Estimated by a model fitted to DFT

Task: estimate the surrogate r2SCAN+rVV10 result for Ga(010) on ZnWO4(010) (wolframite structure) (remark: this method failed a lab check: a work of adhesion's change between two substrates).
Answer: work of separation 0.54 J/m²

Q: What does surrogate r2SCAN+rVV10 give for CdF₂(110) [Fm3̄m] with an YbHg(110) [Pm3̄m] overlayer (remark: this method failed a lab check: work of separation)?
A: The work of separation is 2.23 J/m².

Q: What does surrogate r2SCAN+rVV10 give for HgF₂(111) [Fm3̄m] with a La₂O₃(011̄1) [P3̄m1] overlayer?
A: The work of separation is 2.07 J/m².

Task: estimate the surrogate r2SCAN+rVV10 result for BeTe(111)B [F4̄3m] with a ZrTe₅(010) [Cmcm] overlayer (remark: this method failed a lab check: work of separation).
Answer: work of separation 0.21 J/m²

Task: estimate the surrogate r2SCAN+rVV10 result for Pb(100) [Fm3̄m] with a W₅Si₃(100) [I4/mcm] overlayer.
Answer: work of separation 1.83 J/m²

Q: What does surrogate r2SCAN+rVV10 give for Pd(111) on LaInO3(010) (orthorhombic perovskite structure) (remark: this method failed a lab check: a work of adhesion's change between two substrates)?
A: The work of separation is 1.96 J/m².

Task: estimate the surrogate r2SCAN+rVV10 result for P4/mmm TiAl(110) on Cmcm YGe(001).
Answer: work of separation 2.06 J/m²

Q: What does surrogate r2SCAN+rVV10 give for NbP(103) [I4₁md] with a CaTi₂O₄(021) [Cmcm] overlayer?
A: The work of separation is 2.84 J/m².

Task: estimate the surrogate r2SCAN+rVV10 result for InGaP₂(001) [P4̄m2] [zincblende (100)] with a NbN(100) [Fm3̄m] overlayer (remark: this method failed a lab check: work of separation).
Answer: work of separation 0.99 J/m²

Q: What does surrogate r2SCAN+rVV10 give for TiS₃(101̄) [P2₁/m] with a Mo₅Ge₃(100) [I4/mcm] overlayer (remark: this method failed a lab check: work of separation)?
A: The work of separation is 1.63 J/m².

Q: What does surrogate r2SCAN+rVV10 give for Fm-3m ScSb(100) on I4/mmm In(001)?
A: The work of separation is 0.85 J/m².

Q: What does surrogate r2SCAN+rVV10 give for Ti₃InN(111) [Pm3̄m] with a PdHg(110) [P4/mmm] overlayer?
A: The work of separation is 2.94 J/m².

Task: estimate the surrogate r2SCAN+rVV10 result for LaOS(110) [Cmce] with a W₂C(101) [Pbcn] overlayer (remark: this method failed a lab check: work of separation).
Answer: work of separation 2.9 J/m²

Task: estimate the surrogate r2SCAN+rVV10 result for CuInTe₂(110) [I4̄2d] with a RbSmS₂(101̄4) [R3̄m] overlayer.
Answer: work of separation 0.48 J/m²

Task: estimate the surrogate r2SCAN+rVV10 result for Pm-3m HfRu(110) on C2/c V2Se9(110) (remark: this method failed a lab check: work of separation).
Answer: work of separation 2.62 J/m²

Q: What does surrogate r2SCAN+rVV10 give for SrZnO₂(100) [Pnma] with a KAgO(101) [I4/mmm] overlayer?
A: The work of separation is 0.76 J/m².